Properties predicted by machine learning for real and hypothetical materials:

[ML-r²SCAN+rVV10] α-In₂Se₃ monolayer (tetrahedral In down) on a TiTe₂ electrode: unrelaxed work of separation = 0.24 J/m²
[ML-r2SCAN] Yb3Ge5 [P-62m], (21-31) surface: surface energy = 0.94 J/m2
[ML-r2SCAN] aluminum [I4̄3m], dilute solid solution of indium: heat of solution from its element = 0.70 eV
[ML-r2SCAN] Na₄Lu₃Sn₄AuO₁₂ [P1]: predicted band gap = 1.60 eV
[ML-r²SCAN+rVV10] a-Hf-Al-O-N (cation ratio Hf:Al = 85:15, N/(N+O) = 0.43) (remark: a learned potential made the glass): Young's modulus = 167 GPa
[ML-r2SCAN] AuSCN [R3m]: hole mass = 0.92 m_e
[ML-r2SCAN] (110)-oriented CaTiC surface [Imma]: work function = 2.91 eV
[ML-r2SCAN] GdMoO4Br [C2/m]: mean electron effective mass = 1.78 m_e